Provenance: each value below was estimated by a machine-learned model emulating the named method, and none was calculated or measured. Some random noise has been added.

This section concerns interstitial Sc held at a monovacancy with two C substituted in its first shell in Si (elemental silicon), whose trapping energy (energy released when the neutral cluster binds one more neutral interstitial) in surrogate HSE06 is about 5.55 eV.
The surrogate r2SCAN functional places the best-site segregation energy for an extra Ta atom between lattice sites in the interfacial region of WC/Si(111) (remark: an idealized interface) at -3.0 eV.
Entry for the vacancy-Re pair ($\mathrm{V_{Ge}}$–$\mathrm{Re_{Ge}}$) in zinc-blende GeSi (alloy in an ordered configuration): surrogate HSE06 binding energy (positive if they attract) (between neutral defects) = -0.1 eV.
With the surrogate r2SCAN functional, the film-substrate work of separation (including relaxation, with the impurity remaining on the surface where it is more stable) for Cu(111) in contact with Ta-terminated TaN(0001) (tungsten carbide structure) across an interface containing 1.3e15 B atoms per square centimetre (remark: not checked against measurements) works out to 3.16 J/m^2.
Within the surrogate r2SCAN approximation, the solute segregation energy (energy with the dopant at its preferred interface site less that with it in the semiconductor) for one Ni atom in an interstitial position at the interface between Li and Si(111) (remark: an idealized interface) takes the value -1.0 eV.
For a-ErLaO3 on Si(001) with the Cr_i defect at the interface (remark: an idealized interface; a learned potential made the glass), surrogate r2SCAN gives the interfacial segregation energy (energy at the preferred interface site, taking the semiconductor interior as zero) as -5.1 eV.
With surrogate r2SCAN, the segregation energy (minimum dopant energy over interface sites minus its energy within the semiconductor) for a single Cr interstitial at the interface that Si(110) forms with Ca5Ge3 (remark: an idealized interface) is -1.0 eV.
The surrogate r²SCAN+rVV10 functional places the relaxed interfacial work of separation for the Cu(111)-on-NiGe(111) (MnP structure) interface carrying C at a dose of 1.2e15 cm^-2 (remark: this method has passed no lab check, and failed one on pairs that react) at about 1.28 J/m^2.
For the bulk-to-interface segregation energy of one Cl atom in an interstitial position at an interface site in the Cu (fcc)/Si(110) stack (remark: an idealized interface), surrogate r2SCAN yields about -1.05 eV.
As for the C-on-Si substitution at the interface of Si(110) with an overlayer of Al (remark: an idealized interface), the interfacial dopant segregation energy with surrogate r2SCAN comes out at -1.1 eV.
With surrogate HSE06, the binding energy E_b (neutral pair from neutral constituents, isolated defects minus complex) for a Zn–Zn defect pair (Zn_Ge–Znᵢ) in α-Ge is 1.44 eV.
Going by surrogate r2SCAN, the relaxed work of separation (impurity left on the energetically preferred surface) for the Ag(111)/C-terminated WC(0001) (tungsten carbide structure) stack with a sheet density of 5.9e14 S atoms per cm² between the layers (remark: not checked against measurements) should be 0.46 J/m^2.
For a system consisting of NbCo2Ga on Si(001) with an interstitial Zr atom at the interface (remark: an idealized interface), the surrogate r2SCAN segregation energy per atom (most stable interface position minus a position inside the semiconductor) is -3.7 eV.
The surrogate HSE06 defect-pair binding energy for one Au atom in place of a host Mo atom paired with Si on the S sublattice at nearest-neighbour distance in single-layer MoS2 (remark: all defects neutral) is about 1.6 eV.
When Ga substituting for Si at the Si(111) face beneath a layer of V3Ge (remark: an idealized interface) is treated with surrogate r2SCAN, the segregation energy (negative when the best interface site is more stable than a site inside the semiconductor) is -0.8 eV.
Within surrogate HSE06, the E_b for neutral defects (energy released on pairing) for C on Ge's site next to Li on Ge's site in diamond-cubic Ge (Fd-3m) comes to 1.0 eV.
Our surrogate HSE06 estimate of the binding energy E<sub>b</sub> for neutral defects (> 0 is attractive) for a molybdenum–zirconium defect pair (Mo<sub>i</sub>–Zr<sub>B</sub>) in c-BN is 1.28 eV.
Question: For a substitutional Be atom at the interface between a-Tm0.7Al0.3O0.91N0.39 and SiGe3(001) (remark: an idealized interface; a learned potential made the glass), what is the bulk-to-interface segregation energy in surrogate r2SCAN? Answer: 0.4 eV.
